Approximate values from a learned model for known or invented materials.

When amorphous Te$_{37}$Se$_{31}$Ga$_{25}$In$_7$ is calculated with ML-r²SCAN+rVV10 (remark: a learned potential made the glass), the Young's modulus is 26.4 GPa. When amorphous Si54Mo28Y18 oxynitride with 15% N is calculated with ML-r²SCAN+rVV10 (remark: a learned potential made the glass), the formation energy is -2.70 eV/atom. When Ar (100) (Fm-3m) deposited on MnAl (001) (P4/mmm), lattice match 3 is calculated with ML-r²SCAN+rVV10 (remark: this method failed a lab check), the work of separation is 0.18 J/m². We ran ML-r²SCAN with HSE06 band edges on a film of Rh on O-terminated diamond (110) (remark: this method failed a lab check) and found that its electron barrier is 3.32 eV. We ran ML-DFT-r2SCAN on cubic Zr$_6$Co$_{23}$ (space group Fm-3m, #225) (remark: without LO-TO splitting) and found that its top optical phonon is 331 cm-1. When a Mo$_3$Tl/amorphous ZrO$_2$ gate stack is calculated with ML-DFT-r2SCAN (remark: a learned potential made the glass), the unrelaxed work of separation is 1.02 J/m². When the amorphous SiO$_2$/HfO$_2$ interface modified by an oxide layer of 75 at.% Li and 25 at.% C on a cation basis is calculated with ML-DFT-r2SCAN (remark: a learned potential made the glass; this method failed a lab check; the HfO2 is largely crystalline), the threshold shift is -0.913 V. When a film of Er$_3$Si$_5$ on GaN (10-10) is calculated with ML-DFT-r2SCAN, the interface energy is 0.12 J/m². When orthorhombic Ca$_2$CoNi$_2$ (space group Immm, #71) is calculated with ML-DFT-r2SCAN, the plasma frequency is 3.49 eV. When a LiI (100) (Fm-3m)/Sb$_2$Te$_2$Se (0001) (R-3m) junction is calculated with ML-r²SCAN+rVV10 with HSE06 band edges, the valence offset (film less substrate) is -1.47 eV. We ran ML-DFT-r2SCAN on tetragonal Ca$_4$Ge$_2$P$_6$Ir$_9$Rh$_2$ (space group P4$_2$mc, #105) and found that its bulk modulus is 175 GPa. When trigonal MgAs$_2$Cl$_2$ (space group P-3m1, #164) is calculated with ML-TASK, the predicted band gap is 2.32 eV.